Surrogate-model predictions

hexagonal GaN, nearest-neighbor pair of a N vacancy and a W_Ga substitution; ML-estimated HSE06 (remark: shallow levels aren't counted); +1/0 transition level relative to the CBM (downward) 0.88 eV
zinc-blende GaSb, Be-on-Ga substitution directly beside O occupying one Sb site; ML-HSE06 (remark: shallow levels aren't counted); 0/-2 level below the conduction band minimum 0.17 eV
hexagonal La2O3, Mg_La-Cu_i complex; ML-predicted HSE06 (remark: shallow levels aren't counted); 0/-2 thermodynamic level below the CBM 0.6 eV
HfZrO4 in Pc, Ga on O's site next to interstitial O, an ordered alloy; estimated HSE06 (remark: shallow levels aren't counted); +3/+1 level below the conduction band minimum 3.01 eV
molybdenite (MoS2) in P63/mmc, 1NN complex of the Sn_Mo substitutional defect with O on the S sublattice; surrogate HSE06 (remark: shallow levels aren't counted); -1/-2 thermodynamic level below the CBM 0.78 eV
monoclinic zirconia, vanadium interstitial neighboring an yttrium dopant on a zirconium site; ML-estimated HSE06 (remark: shallow levels aren't counted); double donor level (+/2+) below Ec 2.73 eV
monoclinic HfO2, first-neighbour pair formed by the Cu_Hf substitutional defect and substitutional W on the Hf site; ML-predicted HSE06 (remark: shallow levels aren't counted); CBM-referenced depth of ε(-3/-4) 0.16 eV
4H-SiC, O replacing a C atom next to a Fe interstitial; surrogate HSE06 (remark: shallow levels aren't counted); ε(+1/0) measured down from the conduction band edge 0.98 eV
hafnon, HfSiO4, first-neighbour pair formed by interstitial Ni and Mg substituting for Hf; estimated HSE06 (remark: shallow levels aren't counted); -1/-2 transition level relative to the CBM (downward) 2.53 eV
Ge-I, nearest-neighbour configuration of substitutional C on the Ge site and Sb on the Ge sublattice; ML-HSE06 (remark: shallow levels aren't counted); charge transition level (+1/0) below the conduction band minimum 0.11 eV
fluorite CaF2, substitutional Cu on the Ca site paired with a vacancy left by a missing Ca atom at nearest-neighbour distance; estimated HSE06 (remark: shallow levels aren't counted); CBM-referenced depth of ε(0/-1) 7.73 eV
h-BN in P63/mmc, C on N's site next to Si on B's site; surrogate HSE06 (remark: shallow levels aren't counted); ε(0/-1) measured down from the conduction band edge 0.62 eV